Estimates, from a fitted model

Each compound, then its ML-estimated volume per atom [Å³]
TiP₂H₁₆C₆Br₂ | 11.67
NdSiPd3 | 17.27
Dy₄S₃C₄ | 17.14
Pt₂Lu₃Ge₃ | 19.29
PrZnNO₄ | 13.23
Ca₃In₂O₆ | 13.96
SrMnCoP₂O₉ [P2₁/c] | 12.21
La₂ZnMoO₆ | 12.73
ZnTe₀.₈S₀.₂H₈N₄ | 10.36
KY₂CuO₄ | 15.05
HfS₂Se₈Cl₁₄O₂ | 27.7
CaRu4Zn3O12 | 10.50
Rb₅LiAs₃H₃O₁₂ | 16.11
SrZr(PO₄)₂ | 13.41
LiVSiO5 | 10.80
RbBi₃HNO₂ | 21.4